# Machine-learning estimates for known or invented materials

When the (11-1) GeH2At2 surface [C2/m] is calculated with ML-DFT (r2SCAN), the ionization energy is 5.58 eV.